Surrogate-model predictions

Task: estimate the ML-r²SCAN+rVV10 result for LaGa$_2$(0001)/TiSi(001).
Answer: work of separation W$_{sep}$ 2.3 J m-2

Q: What does ML-r²SCAN+rVV10 give for CuTe(001)/Cu$_2$MgSiSe$_4$(010) (remark: this method failed a lab check: work of separation)?
A: The work of separation W$_{sep}$ is 0.29 J m-2.

Task: estimate the ML-r²SCAN+rVV10 result for monoclinic MoO$_2$(100)/trigonal GeO$_2$(10$\bar{1}$0) (remark: this method failed a lab check: work of separation).
Answer: work of separation W$_{sep}$ 3.43 J m-2

Q: What does ML-r²SCAN+rVV10 give for Pm-3m KTaO3(110) on P63/m Si3N4(10-10)?
A: The work of separation W$_{sep}$ is 1.73 J m-2.

Q: What does ML-r²SCAN+rVV10 give for CsO(011)/CdP$_2$(100)?
A: The work of separation W$_{sep}$ is 0.27 J m-2.

Q: What does ML-r²SCAN+rVV10 give for P63/mmc WB2(0001) on R-3m Sr2NI(0001) (remark: this method failed a lab check: work of separation)?
A: The work of separation W$_{sep}$ is 0.64 J m-2.

Q: What does ML-r²SCAN+rVV10 give for TbMg(110)/SrMg$_2$Bi$_2$(0001) (remark: this method failed a lab check: work of separation)?
A: The work of separation W$_{sep}$ is 1.14 J m-2.

Q: What does ML-r²SCAN+rVV10 give for TiSi(001)/SrSiO$_3$(10$\bar{1}$) (remark: this method failed a lab check: work of separation)?
A: The work of separation W$_{sep}$ is 1.21 J m-2.

Task: estimate the ML-r²SCAN+rVV10 result for Yb(111)/SnO$_2$(100) (remark: this method failed a lab check: work of separation).
Answer: work of separation W$_{sep}$ 2.92 J m-2

Task: estimate the ML-r²SCAN+rVV10 result for HfPdSn(110)/cubic C(100).
Answer: work of separation W$_{sep}$ 5.07 J m-2

Task: estimate the ML-r²SCAN+rVV10 result for Cu$_3$Au(111)/MgO$_2$H$_2$(0001) (remark: this method failed a lab check: work of separation).
Answer: work of separation W$_{sep}$ 0.46 J m-2

Q: What does ML-r²SCAN+rVV10 give for SrHg(110)/LaInO$_3$(110) (remark: this method failed a lab check: work of separation)?
A: The work of separation W$_{sep}$ is 1.69 J m-2.